Surrogate-model predictions

## rhombohedral Sb₂Te₃(0001)/trigonal HfS₂(0001)
ML-r²SCAN+rVV10 results
ideal work of separation (W_sep): 0.25 J/m^2

## orthorhombic Ru₅Si₃(010)/orthorhombic GdScO₃(100)
ML-r²SCAN+rVV10 results
remark: this method failed a lab check: work of separation
ideal work of separation (W_sep): 2.25 J/m^2

## tetragonal NbIr(100)/tetragonal ZnIn₂Se₄(100)
ML-r²SCAN+rVV10 results
remark: this method failed a lab check: work of separation
ideal work of separation (W_sep): 2.15 J/m^2

## rhombohedral Ba₂NF(01-12)/cubic CsPbF₃(110)
ML-r²SCAN+rVV10 results
ideal work of separation (W_sep): 0.31 J/m^2

## Pm-3m NdCd(110) on Cmcm ZrGe2(021)
ML-r²SCAN+rVV10 results
ideal work of separation (W_sep): 2.13 J/m^2

## Pm-3m ScPt(110) on Pm-3m TbHg(111)
ML-r²SCAN+rVV10 results
ideal work of separation (W_sep): 2.31 J/m^2

## cubic Ba₃SnO(110)/orthorhombic CdP₂(100)
ML-r²SCAN+rVV10 results
remark: this method failed a lab check: work of separation
ideal work of separation (W_sep): 1.03 J/m^2

## cubic RuTe₂(110)/tetragonal Th₂N₂Te(103)
ML-r²SCAN+rVV10 results
ideal work of separation (W_sep): 0.8 J/m^2

## tetragonal Hf₃Si₂(110)/cubic ZnS(111)A
ML-r²SCAN+rVV10 results
remark: this method failed a lab check: work of separation
ideal work of separation (W_sep): 2.5 J/m^2

## trigonal Ni₂In₃(10-10)/trigonal Ti₂O(0001)
ML-r²SCAN+rVV10 results
ideal work of separation (W_sep): 3.9 J/m^2

## cubic YB₁₂(110)/hexagonal Hf₅Si₃(10-10)
ML-r²SCAN+rVV10 results
ideal work of separation (W_sep): 4.88 J/m^2

## P4/mmm TiAl(101) on R-3m Ca2PI(0001)
ML-r²SCAN+rVV10 results
remark: this method failed a lab check: work of separation
ideal work of separation (W_sep): 0.4 J/m^2

## Pm-3m NiAl(111) on F-43m CuI(111)A
ML-r²SCAN+rVV10 results
remark: this method failed a lab check: work of separation
ideal work of separation (W_sep): 1.63 J/m^2

## tetragonal CuAu(001)/rhombohedral RbLaSe₂(0001)
ML-r²SCAN+rVV10 results
remark: this method failed a lab check: work of separation
ideal work of separation (W_sep): 0.34 J/m^2

## Mg(0001) on CaWO4(001) (scheelite structure)
ML-r²SCAN+rVV10 results
remark: this method failed a lab check: a work of adhesion's change between two substrates
separation work: 0.52 J/m^2

## rhombohedral HgIn(01-12)/trigonal ZrS₂(0001)
ML-r²SCAN+rVV10 results
remark: this method failed a lab check: work of separation
ideal work of separation (W_sep): 0.5 J/m^2